Machine-learning estimates, not calculations

Task: estimate the ML-predicted r²SCAN+rVV10 result for V (100) with a CaAg (111) overlayer.
Answer: work of separation W_sep 2.14 J/m^2

Task: estimate the ML-predicted r²SCAN+rVV10 result for La2Si2O7 (011) with an ErMg (100) overlayer (remark: this method failed a lab check: work of separation).
Answer: work of separation W_sep 1.64 J/m^2

Task: estimate the ML-predicted r²SCAN+rVV10 result for Zr2Ni (211) with a Ti2AlC (0001) overlayer.
Answer: work of separation W_sep 3.89 J/m^2

Q: What does ML-predicted r²SCAN+rVV10 give for Hf2Te (100) with a Bi2Ru2O7 (110) overlayer?
A: The work of separation W_sep is 3.51 J/m^2.

Task: estimate the ML-predicted r²SCAN+rVV10 result for Sr3SiO5 (101) with an InN (0001)A overlayer.
Answer: work of separation W_sep 1.86 J/m^2

Q: What does ML-predicted r²SCAN+rVV10 give for Cu2CdSnS4 (001) with a MoN (10-10) overlayer (remark: this method failed a lab check: work of separation)?
A: The work of separation W_sep is 1.32 J/m^2.

Task: estimate the ML-predicted r²SCAN+rVV10 result for Zr2Ni (101) with a NbIr3 (110) overlayer.
Answer: work of separation W_sep 5.35 J/m^2

Q: What does ML-predicted r²SCAN+rVV10 give for tetragonal ZrO2 (101) with a RhSi (110) overlayer (remark: this method failed a lab check: work of separation)?
A: The work of separation W_sep is 1.22 J/m^2.

Q: What does ML-predicted r²SCAN+rVV10 give for PtSe2 (0001) with a MoP (10-10) overlayer?
A: The work of separation W_sep is 0.63 J/m^2.

Task: estimate the ML-predicted r²SCAN+rVV10 result for FeNi3 (100) with an Ag (111) overlayer.
Answer: work of separation W_sep 3.07 J/m^2

Q: What does ML-predicted r²SCAN+rVV10 give for CuAu (101)/NiSi (011) (remark: this method has passed no lab check, and failed one on pairs that react)?
A: The work of separation W_sep is 2.61 J/m^2.

Task: estimate the ML-predicted r²SCAN+rVV10 result for P-3m1 PtSe2(0001) on R-3c IrF3(0001) (remark: this method failed a lab check: work of separation).
Answer: work of separation W_sep 0.88 J/m^2

Q: What does ML-predicted r²SCAN+rVV10 give for Sb2TeSe2 (0001) with a LaCu2 (0001) overlayer (remark: this method failed a lab check: work of separation)?
A: The work of separation W_sep is 1.54 J/m^2.

Task: estimate the ML-predicted r²SCAN+rVV10 result for NdCd (111) with a HoS (100) overlayer.
Answer: work of separation W_sep 1.37 J/m^2

Q: What does ML-predicted r²SCAN+rVV10 give for Ag3AsS4 (110) with a MgSiN2 (100) overlayer?
A: The work of separation W_sep is 0.98 J/m^2.

Task: estimate the ML-predicted r²SCAN+rVV10 result for P-3m1 Nd2O2Se(01-11) on R-3m Sr2NI(10-11).
Answer: work of separation W_sep 0.72 J/m^2